Output of a DFT surrogate for known or invented materials (not first-principles results).

Calculations on La₂IrPt₃Si₄ [P4̄m2] with ML-r2SCAN yield a reflectance at 550 nm of 44 %.

Calculations on Ag₃NiSn [Pnma] with ML-r2SCAN yield a reflectance at 550 nm of 59 %.

Calculations on PtIr₃ [P6₃/mmc] with ML-r2SCAN yield a reflectance at 550 nm of 73 %.

Calculations on Ag₂SnSb [Pmma] with ML-r2SCAN yield a reflectance at 550 nm of 67 %.

With ML-r2SCAN, we obtain for Sc₆AuCo₄ [P1̄] a reflectance at 550 nm of 52 %.

With ML-r2SCAN, we obtain for BaPdAuY₂ [P4/nmm] a reflectance at 550 nm of 53 %.

Calculations on Li15Zn4 [I-43d] with ML-r2SCAN yield a reflectance at 550 nm of 88 %.

With ML-r2SCAN, we obtain for Zr₄GaSnN₂ [P6̄m2] a reflectance at 550 nm of 54 %.